Surrogate-model predictions

1. hexagonal Ti2InN(0001) deposited on rhombohedral BiAlO3(11-20): ML-estimated r2SCAN+rVV10 (remark: this method failed a lab check: work of separation) ideal work of separation 4.4 J m⁻²